About these data: all values are estimated by a machine-learned model of the named method and are neither calculated nor measured. Some random noise has been added.

For the work of separation of an interface holding B at a dose of 4.6e14 cm^-2 between Fe(110) and SrF<sub>2</sub>(111) (remark: this method failed a lab check: a work of adhesion's change between two substrates), ML-estimated r2SCAN+rVV10 yields 0.4 J m-2.
Property: work of adhesion (energy per area to part the interface into relaxed surfaces, leaving the impurity where the energy is lower); system: Ag(111) on B-terminated TiB<sub>2</sub>(0001) with 1.8e14 Cl atoms per square centimetre trapped beneath the film (remark: not checked against measurements); ML-estimated DFT (r2SCAN) value: 1.22 J m-2.
The solute segregation energy (energy with the dopant at its preferred interface site less that with it in the semiconductor) obtained with ML-estimated DFT (r2SCAN) for N on a host lattice site at the Ta<sub>2</sub>Co (relaxed from COD 1524529)/Si(001) interface (remark: an idealized interface) is -2.6 eV.
The entry for the AgMg(110)/N-terminated Ta<sub>2</sub>N(11-21) interface with a sheet density of 1.1e15 Cl atoms per cm² (remark: not checked against measurements) records the ML-estimated DFT (r2SCAN) relaxed work of separation (impurity left on the energetically preferred surface) as 0.3 J m-2.
